amorphous Al0.7In0.3O1.5 on InP was studied in ML-r2SCAN with hybrid band edges (remark: a learned potential made the glass; this method failed a lab check), where its conduction-band offset ΔEc (Al0.7In0.3O1.5 relative to InP) equals 1.07 eV.

Within ML-r2SCAN with hybrid band edges, a-Ba0.9Si0.1O1.22Zn0.52 in contact with GaN (remark: a learned potential made the glass; this method failed a lab check) is found to have a conduction-band offset ΔEc (Ba0.9Si0.1O1.22Zn0.52 relative to GaN) of 0.69 eV.

Within ML-r2SCAN with hybrid band edges, a-Hf0.9Ni0.1O1.9 in contact with 4H-SiC (remark: a learned potential made the glass; this method failed a lab check) is found to have a conduction-band offset ΔEc (Hf0.9Ni0.1O1.9 relative to 4H-SiC) of 0.81 eV.

amorphous Ge0.7Si0.3O2 on monolayer MoS2 was studied in ML-r2SCAN with hybrid band edges (remark: a learned potential made the glass; this method failed a lab check), where its conduction-band offset ΔEc (Ge0.7Si0.3O2 relative to MoS2) equals 1.41 eV.